Properties predicted by machine learning for real and hypothetical materials (not simulated directly)

ML-r²SCAN run on tetragonal CaPd₅Ge (#123), (Pd_Ge + Ge_Pd) defect complex, charge: 0 finished: energy to exchange two nearby atoms = 1.9 eV
ML-r²SCAN run on cubic GeSi₇ (#215), (Ge_Si + Si_Ge) defect complex, charge: 0 finished: energy to exchange two nearby atoms = -0.1 eV
ML-r²SCAN run on tetragonal TiAgAu₄ (#123), (Ti_Au + Au_Ti) defect complex, charge: 0 finished: energy to exchange two nearby atoms = 1.3 eV
ML-r²SCAN run on Ba3Sb2P4 (P-1), P and Sb on each other's sites, charge: 0 finished: energy to exchange two nearby atoms = 0.1 eV
ML-r²SCAN run on orthorhombic RuSnSi₂As₅ (#29), (Ru_Si + Si_Ru) defect complex, charge: 0 finished: energy to exchange two nearby atoms = 2.4 eV
ML-r²SCAN run on monoclinic Pd₄AgBi (#12), (Bi_Pd + Pd_Bi) defect complex, charge: 0 finished: energy to exchange two nearby atoms = 1.2 eV
ML-r²SCAN run on Bi2PbO5 (Cmc21), Bi and Pb on each other's sites, charge: 0 finished: energy to exchange two nearby atoms = 0.6 eV
ML-r2SCAN+rVV10 run on cubic BeCd₃Te₄ (#215), (Cd_Be + Be_Cd) defect complex, charge: 0 finished: energy to exchange two nearby atoms = -0.1 eV
ML-r²SCAN run on hexagonal NbFe₆Ge₆ (#191), (Ge_Fe + Fe_Ge) defect complex, charge: 0 finished: energy to exchange two nearby atoms = 2.1 eV
ML-r²SCAN run on MoAuPd (Pnma), Au and Mo on each other's sites, charge: 0 finished: energy to exchange two nearby atoms = 1.1 eV
ML-r²SCAN run on rhombohedral KInSnP₂ (#160), (K_In + In_K) defect complex, charge: 0 finished: energy to exchange two nearby atoms = 2.3 eV
ML-r²SCAN run on Au4Al (P213), Al and Au on each other's sites, charge: 0 finished: energy to exchange two nearby atoms = 0.8 eV